Values estimated by a neural network for real and hypothetical materials (not simulated directly).

tetragonal YSc2InO in P4/mmm | ML-r2SCAN meta-GGA | bulk resistivity at room temperature: 38.4 μΩ-cm